Within ML-DFT-r2SCAN, the (001) facet of La3Mg3Pt14 [#1] is found to have a surface energy of 1.4 J/m².
Within ML-DFT-r2SCAN, the (110) facet of Ba2SbCl [#141] is found to have a surface energy of 0.4 J/m².